Estimated by a model fitted to DFT

o-HfO2 (Pca2_1, no. 29), Be_Hf–La_Hf pair by estimated DFT-HSE06 → E_bind (energy released on pairing) for (Be_Hf-La_Hf) (q = -3) formed from Be_Hf (q = -2) + La_Hf (q = -1) 0.25 eV
α-GaN, Te_N–V_N pair by ML-estimated DFT-HSE06 (remark: shallow levels aren't counted) → transition level ε(3+/2+) measured from the VBM 0.03 eV
wurtzite AlN (P6_3mc, no. 186), Ca_Al–Mn_Al pair by ML-estimated DFT-HSE06 → E_bind (energy released on pairing) for (Ca_Al-Mn_Al) (q = +2) formed from Ca_Al (q = 0) + Mn_Al (q = +2) 0.37 eV
4H-SiC, B_Si–Se_Si pair by surrogate DFT-HSE06 (remark: shallow levels aren't counted) → transition level ε(+/0) measured from the VBM 2.36 eV
monoclinic ZrO2 (P21/c), Ga on Zr's site next to interstitial Ni by estimated DFT-HSE06 → E_bind (energy released on pairing) for (Ga_Zr-Ni_i) (q = +3) formed from Ga_Zr (q = 0) + Ni_i (q = +3) 1.05 eV
α-Al2O3 (R-3c), C on O's site next to interstitial Na by surrogate DFT-HSE06 (remark: shallow levels aren't counted) → transition level ε(0/-) measured from the VBM 4.69 eV